Surrogate-model predictions

[estimated HSE06] c-Si, Re on Si's site next to interstitial H (remark: shallow levels aren't counted): +1/0 level, VBM-referenced = 0.67 eV
[ML-predicted HSE06] cubic InP (F-43m), vacancy on the In sublattice directly beside a single I atom replacing P (remark: shallow levels aren't counted): +1/0 charge-state transition energy above the VBM = 0.19 eV
[ML-predicted HSE06] 4H-SiC (P63mc), Ge on C's site next to Pd on Si's site (remark: shallow levels aren't counted): depth of the 0/-1 level below the CBM = 1.7 eV
[estimated HSE06] α-Al2O3, vacancy on the aluminum site paired with a Cr_i interstitial: binding energy of the +2 complex = 4.28 eV
[ML-HSE06] hexagonal La2O3, C_O-Sn_La pair (remark: shallow levels aren't counted): -1/-3 level, VBM-referenced = 4.24 eV
[surrogate HSE06] β-Si3N4, La_Si substitution next to Si on the N site: binding energy with pair and constituents neutral = 3.64 eV
[ML-estimated r2SCAN] bixbyite In2O3, -5 state of Ag on In moving with a neighbouring V_In: activation energy for migration = 2 eV
[estimated HSE06] monoclinic hafnium oxide (P21/c), Si replacing Hf adjacent to the vanadium interstitial (remark: shallow levels aren't counted): (−/2−) CTL below the CBM = 0.59 eV
[surrogate HSE06] beta-Ga2O3 (C2/m), complex of Mo at a Ga site and Ti replacing a Ga atom (remark: shallow levels aren't counted): +1/0 level relative to the VBM = 3.53 eV
[surrogate HSE06] InGaZnO4 (P2/m), Al_Zn-Li_i complex, an ordered alloy: pair binding energy for a Fermi level at the valence band's top = -0.42 eV
[ML-estimated HSE06] zircon (ZrSiO4), nearest-neighbour configuration of the Nb-on-Zr substitution and an interstitial Fe atom (remark: shallow levels aren't counted): 0/-1 ionization level above the VBM = 5.43 eV
[ML-predicted HSE06] wurtzite GaN, As_N substitution paired with a Mo atom occupying a Ga site: binding energy evaluated at mid-gap = 0.53 eV